Machine-learning estimates, not calculations

Pm-3m ScPt(111) on Pm-3m NiAl(110) was studied in estimated r2SCAN+rVV10, where its interfacial work of separation equals 3.01 J m-2. Fm-3m K2SiF6(111) on Cmc21 Si2N2O(100) was studied in estimated r2SCAN+rVV10, where its interfacial work of separation equals 0.21 J m-2.